# Estimates from a network trained on simulations for materials that may not exist

Q: What does ML-r2SCAN+rVV10 with HSE06 band edges give for a Mo₃B₂(100) (P4/mbm)/GaAs(110) (F-43m) stack (remark: this method failed a lab check)?
A: The n-type Schottky barrier is 0.69 eV.

Task: estimate the ML-r2SCAN+rVV10 with HSE06 band edges result for P63/mmc Nb4AlC3(0001) on Pmc21 AlInN2(010) [wurtzite (10-10)] (remark: this method failed a lab check).
Answer: n-type Schottky barrier 0.47 eV

Task: estimate the ML-r2SCAN+rVV10 with HSE06 band edges result for a TiN(100) (Fm-3m)/Bi₂SiO₅(100) (Cmc2₁) stack (remark: this method failed a lab check).
Answer: n-type Schottky barrier 0.90 eV

Task: estimate the ML-r2SCAN+rVV10 with HSE06 band edges result for a NdSe(100) (Fm-3m)/BeO(10-10) (P6₃mc) stack (remark: this method failed a lab check; 4f levels left out).
Answer: n-type Schottky barrier 3.87 eV

Task: estimate the ML-r2SCAN+rVV10 with HSE06 band edges result for an In(101) (I4/mmm)/Cu₃VS₄(110) (P-43m) stack (remark: this method failed a lab check).
Answer: n-type Schottky barrier 0.86 eV

Task: estimate the ML-r2SCAN+rVV10 with HSE06 band edges result for a PdCoO₂(0001) (R-3m)/SiC₂N₄(100) (Pn-3m) stack, fit 2 (remark: this method failed a lab check).
Answer: n-type Schottky barrier 3.38 eV

Q: What does ML-r2SCAN+rVV10 with HSE06 band edges give for Cmcm SrSn(010) on Pnma Sb2S3(100) (remark: this method failed a lab check)?
A: The n-type Schottky barrier is 0.12 eV.

Task: estimate the ML-r2SCAN+rVV10 with HSE06 band edges result for a Nb₃Pt(100) (Pm-3n)/AlGaAs₂(001) (P-4m2) [zincblende (100)] stack (remark: this method failed a lab check).
Answer: n-type Schottky barrier 0.99 eV

Task: estimate the ML-r2SCAN+rVV10 with HSE06 band edges result for a NbN(10-12) (P-6m2)/Ba₂OTe(001) (P4/nmm) stack (remark: this method failed a lab check).
Answer: n-type Schottky barrier 0.07 eV

Task: estimate the ML-r2SCAN+rVV10 with HSE06 band edges result for Fm-3m ErSb(100) on P4/nmm AgLaOS(102) (remark: this method failed a lab check; 4f levels left out).
Answer: n-type Schottky barrier 0.74 eV

Task: estimate the ML-r2SCAN+rVV10 with HSE06 band edges result for a TiGe₂(001) (Fddd)/MoS₂(0001) (P6₃/mmc) stack (remark: this method failed a lab check).
Answer: n-type Schottky barrier 0.38 eV

Task: estimate the ML-r2SCAN+rVV10 with HSE06 band edges result for a Ni₃Ge(100) (Pm-3m)/Ga₂Se₃(010) (Cc) stack (remark: this method failed a lab check).
Answer: n-type Schottky barrier 0.88 eV

Q: What does ML-r2SCAN+rVV10 with HSE06 band edges give for a LaMg₃(111) (Fm-3m)/WS₂(0001) (P6₃/mmc) stack (remark: this method failed a lab check)?
A: The n-type Schottky barrier is 0.44 eV.

Q: What does ML-r2SCAN+rVV10 with HSE06 band edges give for a Tc(0001) (P6₃/mmc)/Ag₃PS₄(010) (Pmn2₁) stack (remark: this method failed a lab check)?
A: The n-type Schottky barrier is 1.23 eV.

Q: What does ML-r2SCAN+rVV10 with HSE06 band edges give for a Pt(111) (Fm-3m)/ZnSiN₂(010) (Pna2₁) stack, fit 2 (remark: this method failed a lab check)?
A: The n-type Schottky barrier is 2.72 eV.

Task: estimate the ML-r2SCAN+rVV10 with HSE06 band edges result for Pm-3m MgPd(110) on Fm-3m MgS(100) (remark: this method failed a lab check).
Answer: n-type Schottky barrier 1.18 eV